Approximate values from a learned model for real and hypothetical materials (not first-principles results):

a-S-In-Te (28 at.% In and 9 at.% Te, balance S)
functional: ML-r2SCAN+rVV10
remark: a learned potential made the glass
energy of formation ΔEf: -0.39 eV/atom

amorphous Nb38Se37Te25
functional: ML-r2SCAN+rVV10
remark: a learned potential made the glass
energy of formation ΔEf: -0.54 eV/atom

amorphous N59Zr41 at 2.694 g/cm³
functional: ML-r2SCAN+rVV10
remark: a learned potential made the glass
energy of formation ΔEf: -1.73 eV/atom

a-Se-Ge-S-Te (21 at.% Ge, 17 at.% S and 8 at.% Te, balance Se)
functional: ML-r2SCAN+rVV10
remark: a learned potential made the glass
energy of formation ΔEf: -0.12 eV/atom

amorphous Si25As14Te61
functional: ML-r2SCAN+rVV10
remark: a learned potential made the glass
energy of formation ΔEf: 0.05 eV/atom

amorphous hafnium lanthanum strontium oxide (La/(Hf+La+Sr) = 0.26, Sr/(Hf+La+Sr) = 0.11)
functional: ML-r2SCAN+rVV10
remark: a learned potential made the glass
energy of formation ΔEf: -3.72 eV/atom

a-Au-Ta-N-P (24 at.% Ta, 12 at.% N and 7 at.% P, balance Au)
functional: ML-r2SCAN meta-GGA
remark: a learned potential made the glass
energy of formation ΔEf: -0.23 eV/atom

amorphous indium magnesium tin zinc oxide (Mg/(In+Mg+Sn+Zn) = 0.17, Sn/(In+Mg+Sn+Zn) = 0.13, Zn/(In+Mg+Sn+Zn) = 0.04)
functional: ML-r2SCAN+rVV10
remark: a learned potential made the glass
energy of formation ΔEf: -1.92 eV/atom

a-Se-Sb (32 at.% Sb, balance Se)
functional: ML-r2SCAN+rVV10
remark: a learned potential made the glass
energy of formation ΔEf: -0.12 eV/atom

amorphous barium silicon oxide (Si/(Ba+Si) = 0.32)
functional: ML-r2SCAN+rVV10
remark: a learned potential made the glass
energy of formation ΔEf: -3.16 eV/atom

a-Ge-S-Te-As (31 at.% S, 21 at.% Te and 5 at.% As, balance Ge)
functional: ML-r2SCAN+rVV10
remark: a learned potential made the glass
energy of formation ΔEf: -0.07 eV/atom

a-SiCaON (33.1 at.% Si, 2.1 at.% Ca, 57.6 at.% O and 7.1 at.% N)
functional: ML-r2SCAN+rVV10
remark: a learned potential made the glass
energy of formation ΔEf: -2.74 eV/atom